| Formula | Space group | Case | Theory | Remark | Result |
|---|---|---|---|---|---|
| SnHgY4S8 | F-43m | - | an ML model of a calculation of effective masses (r2SCAN on HSE06's structure, without spin-orbit coupling) | - | mean hole mass 1.1 mₑ |
| La4AuTe3 | Cmmm | - | ML-r²SCAN | - | formation energy -1.6 eV/atom |
| amorphous Co76H24 (density 2.133 g/cm³) | - | - | ML-r2SCAN+rVV10 | a learned potential made the glass | Young's modulus 165 GPa |
| NiAg2Au2F8 | P2 | - | ML-r2SCAN+rVV10 | - | formation energy -1.3 eV/atom |
| amorphous Si1O1.45N0.36 on Ga2AsSb | - | - | ML-r2SCAN with hybrid band edges | a learned potential made the glass; this method failed a lab check | electron barrier 3.8 eV |
| GaSb–Al0.9Ca0.1O1.45 interface | - | - | ML-r2SCAN with hybrid band edges | a learned potential made the glass; this method failed a lab check | electron barrier 2.4 eV |
| PdSi on GaAs(001) | - | - | ML-r²SCAN | - | interface energy 0.8 J/m² |
| GeNb2O7 | C2/c | - | ML-HSE06 | - | predicted band gap 4.1 eV |
| Sc4Al2In3N9 | P63mc | - | ML-HSE06 | - | formation energy -1.1 eV/atom |
| Mg4Nb2Fe7 | R-3m | - | ML-r²SCAN | - | predicted band gap 0.0 eV |
| Cmcm InPO4(011)/P63/mmc MoTe2(0001) junction, lattice match 2 | - | - | ML-r2SCAN+rVV10 with HSE06 band edges | - | valence offset (film less substrate) -3.2 eV |
| amorphous Mg66Al26Ti8 oxide | - | - | ML-r²SCAN | a learned potential made the glass | predicted gap with tail states 3.4 eV |
| Li4NiCdGe2 | P-4m2 | (001) surface | ML-r2SCAN+rVV10 | - | surface energy 0.9 J/m2 |
| P-4m2 Si3Ge(112) [diamond structure (110)]/P3221 SiO2(10-11) junction, lattice match 2 | - | - | ML-r2SCAN+rVV10 with HSE06 band edges | - | valence offset (film less substrate) 4.3 eV |
| FeGe6S13 | P-1 | - | ML-r2SCAN+U and HSE06 | - | electronic permittivity 5.1 |
| ordered Cd0.5Zn0.5SiP2 | I-4 | antimony substituting for silicon (Sb_Si) | an ML model of the study of a defect (r2SCAN, against HSE06's band edges) | further charges may be stable | defect's formation energy in mid-gap, under the growth that favours it 1.1 eV |
| FrSrAs | P4/nmm | - | ML-r2SCAN+rVV10 | without LO-TO splitting | highest zone-center phonon frequency 165 cm-1 |
| amorphous Al62Zr32Si6 oxide | - | - | ML-r2SCAN+rVV10 | a learned potential made the glass | density 4.0 g/cm³ |
| La5BiS4 | I4/mmm | - | ML-r2SCAN+rVV10 | - | plasma frequency 4.0 eV |
| Ba9Sr2Ga2 | Cm | (100) surface | ML-r²SCAN | - | surface energy 0.3 J/m2 |
| Zr4Al5C7 | P63/mmc | - | ML-r2SCAN+rVV10 | - | predicted band gap 0.0 eV |
| RbBaTaPoS6 | P63mc | (11-20) slab | ML-r²SCAN | - | surface energy 0.3 J/m2 |
| PbGe2I6 | R-3m | - | ML-HSE06 with spin-orbit coupling where it matters, averaged at 300 K | - | mean hole mass in HSE06 1.2 mₑ |
| Al3BiMo6O15 | C2/c | - | ML-r2SCAN+U | - | mean electron effective mass 5 m_e |
| LaSi on 4H-SiC(0001) | - | - | ML-r2SCAN with HSE06 band edges | this method failed a lab check | electron barrier 1.0 eV |
| P63mc ZnO(0001)B with an I4/mcm Ba3SiO5(112) overlayer, lattice match 2 | - | - | ML-r2SCAN+rVV10 | this method failed a lab check | work of separation 1.6 J/m² |
| MgAl2Se2S2 | C2 | (100) surface | ML-r2SCAN+rVV10 | - | surface energy 0.8 J/m2 |
| In0.75Al0.25P–In0.375Al0.625As heterointerface, strained to In0.625Al0.375As (001) | - | - | ML-HSE06 with spin–orbit coupling | this method failed a lab check | hole barrier from the first layer into the second -0.2 eV |
| Be2SeS | I-42d | - | ML-r²SCAN | - | static dielectric constant 7 |
| YIn3 on ZnTe(001) | - | - | ML-r²SCAN | - | interface energy -0.1 J/m² |
| amorphous SiO2/HfO2 interface modified by an oxide layer of 75 at.% Be and 25 at.% Nb on a cation basis | - | - | ML-r²SCAN | a learned potential made the glass; this method failed a lab check; the HfO2 is largely crystalline | threshold shift 0.09 V |
| CaCoGe3 | Cmmm | (120) slab | ML-RPBE | - | adsorption energy of H by RPBE -0.2 eV |